ML estimates for known or invented materials (not simulated directly):

1. amorphous Nb64Zr22Al14 oxide: ML-r²SCAN+rVV10 (remark: a learned potential made the glass) Young's modulus 87 GPa
2. GaMgBOxNy glass (Ga:Mg:B = 64:32:4, O:N = 55:45): ML-r²SCAN+rVV10 (remark: a learned potential made the glass) Young's modulus 128 GPa
3. glassy Co0.78Sc0.18Zr0.04: ML-r²SCAN (remark: a learned potential made the glass; the modulus is about 15% above a fully relaxed glass's) Young's modulus 119 GPa
4. amorphous Ti79Nb12Ta9 oxide: ML-r²SCAN+rVV10 (remark: a learned potential made the glass) Young's modulus 114 GPa
5. Y0.49Zr0.31Ge0.2O1.755 glass: ML-r²SCAN+rVV10 (remark: a learned potential made the glass) Young's modulus 115 GPa
6. glassy Ni0.6Au0.24P0.16: ML-r²SCAN (remark: a learned potential made the glass; the modulus is about 15% above a fully relaxed glass's) Young's modulus 87 GPa
7. Al0.57Ba0.21Si0.13Sr0.09O1.415 glass: ML-r²SCAN+rVV10 (remark: a learned potential made the glass) Young's modulus 75 GPa
8. Ge0.12As0.49Se0.39 glass: ML-r²SCAN+rVV10 (remark: a learned potential made the glass) Young's modulus 19.7 GPa